ML-DFT-r2SCAN predicts that Sr2CaZn3C3 in No. 5 has a bare Drude plasma energy of 3.08 eV.
ML-DFT-r2SCAN predicts that Zr2Ni2Co2InCa in No. 115 has a bare Drude plasma energy of 3.01 eV.
ML-DFT-r2SCAN gives SrAuSnSi2 in No. 119 a bare Drude plasma energy of 4.85 eV.
ML-DFT-r2SCAN predicts that Ba5La5Sn7 in No. 6 has a bare Drude plasma energy of 0.93 eV.
ML-DFT-r2SCAN predicts that SrHf2Ca in No. 44 has a bare Drude plasma energy of 2.33 eV.
ML-DFT-r2SCAN gives La2ScRh3As4 in No. 115 a bare Drude plasma energy of 3.32 eV.
ML-DFT-r2SCAN gives NbCr7 in No. 123 a bare Drude plasma energy of 3.30 eV.
ML-DFT-r2SCAN gives ZnTc3Al4 in No. 53 a bare Drude plasma energy of 3.63 eV.
ML-DFT-r2SCAN predicts that Y3NiMn2Al3 in No. 189 has a bare Drude plasma energy of 2.90 eV.
ML-DFT-r2SCAN gives GePd2Au2 in No. 12 a bare Drude plasma energy of 5.53 eV.
ML-DFT-r2SCAN predicts that Ba2CaZn6 in No. 191 has a bare Drude plasma energy of 4.56 eV.
ML-DFT-r2SCAN predicts that Cr3SiTe2 in C2/m has a bare Drude plasma energy of 1.91 eV.
ML-DFT-r2SCAN predicts that YMnPt6 in No. 123 has a bare Drude plasma energy of 4.79 eV.
ML-DFT-r2SCAN gives ZnZrRh4 in No. 216 a bare Drude plasma energy of 4.12 eV.
ML-DFT-r2SCAN gives CaAl2Si2 in I4/mmm a bare Drude plasma energy of 3.69 eV.
ML-DFT-r2SCAN predicts that V6PaGa in No. 200 has a bare Drude plasma energy of 2.49 eV.
ML-DFT-r2SCAN gives SrPd4Ga2Al in No. 8 a bare Drude plasma energy of 4.96 eV.
ML-DFT-r2SCAN predicts that Ca2Ni4GeP3 in No. 115 has a bare Drude plasma energy of 4.57 eV.
ML-DFT-r2SCAN predicts that Nb5Al2Mo2Pt in No. 137 has a bare Drude plasma energy of 2.82 eV.
ML-DFT-r2SCAN predicts that HfNb2Si in No. 99 has a bare Drude plasma energy of 4.04 eV.
ML-DFT-r2SCAN predicts that MgPd4NiGa2 in No. 166 has a bare Drude plasma energy of 4.91 eV.
ML-DFT-r2SCAN gives IrCuGa4 in No. 65 a bare Drude plasma energy of 5.43 eV.
ML-DFT-r2SCAN gives Nb3V3Cd3Au2 in No. 225 a bare Drude plasma energy of 2.38 eV.
ML-DFT-r2SCAN gives Fe6NiGa in P-6m2 a bare Drude plasma energy of 4.80 eV.
ML-DFT-r2SCAN gives YIn2Sn2Sb4Te5 in No. 123 a bare Drude plasma energy of 3.55 eV.
ML-DFT-r2SCAN gives Sr2Ga3RhGe4 in P-4m2 a bare Drude plasma energy of 4.37 eV.
ML-DFT-r2SCAN predicts that BaAg2Au in No. 63 has a bare Drude plasma energy of 3.80 eV.
ML-DFT-r2SCAN predicts that Ni4Rh3Si in No. 140 has a bare Drude plasma energy of 3.71 eV.
ML-DFT-r2SCAN predicts that Sr2IrSi2 in No. 12 has a bare Drude plasma energy of 2.75 eV.
ML-DFT-r2SCAN gives FeIr6Pt in P4/mmm a bare Drude plasma energy of 5.35 eV.
ML-DFT-r2SCAN predicts that Mn4CoRu3 in Pmmm has a bare Drude plasma energy of 4.57 eV.
ML-DFT-r2SCAN gives Mg2ZnGa2Fe2 in No. 166 a bare Drude plasma energy of 3.36 eV.